Estimated by a model fitted to DFT

3C-SiC, V_Si-Li_i complex | ML-HSE06 | binding energy of the +1 complex 1 eV
wurtzite GaN (P63mc), Cl on N's site next to Mn on Ga's site | ML-predicted HSE06 | binding energy of the +2 complex 0.59 eV